# Properties predicted by machine learning (not simulated directly)

According to ML-r²SCAN, ZnSr4 [Cmcm, no. 63] has an ω_p of 2.5 eV.
At the ML-r²SCAN level, CaCo2Si2 [I4/mmm] shows an ω_p of 4.1 eV.
At the ML-r²SCAN level, SnSc4GeC2 [P-6m2, no. 187] shows an ω_p of 4.7 eV.
At the ML-r²SCAN level, Cu3Pd3Ca2 [Pmmm, no. 47] shows an ω_p of 4.5 eV.
At the ML-r²SCAN level, Ga3Mg5 [I4/mcm, no. 140] shows an ω_p of 5.3 eV.
At the ML-r²SCAN level, InAu3Sr2 [Fmmm, no. 69] shows an ω_p of 4.4 eV.
According to ML-r²SCAN, Ni9Lu2Nd [C222, no. 21] has an ω_p of 2.9 eV.
According to ML-r²SCAN, Sn2InSr2 [C2/m, no. 12] has an ω_p of 1.6 eV.
According to ML-r²SCAN, Nb4TiZr [P2/m, no. 10] has an ω_p of 4.7 eV.
According to ML-r²SCAN, WAlAu2 [C2] has an ω_p of 4.3 eV.
At the ML-r²SCAN level, CdRu3Nb2 [P-3m1, no. 164] shows an ω_p of 2.2 eV.
At the ML-r²SCAN level, Ni2Hf4Ba3 [C2/m, no. 12] shows an ω_p of 2.0 eV.